Calculated results with some random noise added

Compound, Case, Theory, Remark, Trap level E_t − E_v (+/2+) [eV]
zinc-blende BN, nitrogen vacancy neighboring a carbon atom occupying a boron lattice site, approximate HSE06, C_B–v_N can rearrange into a lower defect, 2.74